Estimates for ideal, clean interfaces

[estimated r²SCAN+rVV10] Sn(110) deposited on Cu2ZnSiTe4(110) (remark: this method failed a lab check: work of separation): W_sep = 0.7 J m⁻²
[estimated r²SCAN+rVV10] Ag2F(10-10) deposited on Zn2SnO4(001) [spinel (100)] (remark: this method failed a lab check: work of separation): W_sep = 1.8 J m⁻²